Neural-network predictions for possibly hypothetical materials.

monoclinic C8H10Cl2N6Cd [#15] by ML-r²SCAN+rVV10 => m_e* 5 m₀
triclinic CaFeF4 [#2] by ML-HSE06 => high-frequency relative permittivity 2.3
orthorhombic ScAlN2(010) [wurtzite (10-10)]/trigonal La2O3(0001) heterojunction by ML-r²SCAN+rVV10 with HSE06 band edges => valence-band offset (ScAlN2 minus La2O3) 1.6 eV
La22Al11Ag3Pd4 [Pbcn] by ML-r2SCAN => room-temperature resistivity 296 μΩ·cm
triclinic Nb2Li8O9 [#2], (010) surface plane, from the bulk band edges by ML-r2SCAN => ionization potential (IP) 5.9 eV
cubic CoAl(110) on a rhombohedral LaCuO2(01-12) substrate by ML-r²SCAN+rVV10 with HSE06 band edges (remark: this method failed a lab check) => Schottky barrier height for electrons 1.6 eV
hexagonal GaPd4SrGe2 [#189] by ML-r2SCAN => plasma frequency 4.9 eV
orthorhombic RhZnMgO4 [#74] by ML-PBEsol+U (remark: without LO-TO splitting) => highest phonon wavenumber at q = 0 (without LO–TO splitting) 656 1/cm
hexagonal ZnO(10-10) covered by tetragonal W2B(101) by ML-r²SCAN+rVV10 (remark: this method failed a lab check) => work of separation 2.6 J/m2
triclinic Ag8MgBaBr6Cl6 [#1] by ML-r²SCAN+rVV10 => hole effective mass m_p* 2.1 m₀
LiSbO2 bilayer by ML-r²SCAN+rVV10 (remark: this method failed a lab check) => work of separation 0.28 J/m2
monoclinic AlMnSnF7 [#15] by ML-r²SCAN+U and HSE06 => high-frequency relative permittivity 2.4
Ti3Nb3Pt2 [P-3], (0001) surface by ML-RPBE => N adsorption energy (RPBE) -2.4 eV
LiSc4AlS8 [F-43m], Cl on S's site, in the growth that favours it most by ML-r²SCAN with HSE06 band edges (remark: further charges may be stable) => defect formation energy at mid-gap -0.5 eV
orthorhombic ScZnON [#29], (100) surface plane, from the bulk band edges by ML-r2SCAN => ionization potential (IP) 4.8 eV
rhombohedral MgY3N [#167], (10-11) surface plane by ML-r2SCAN => WF 3.3 eV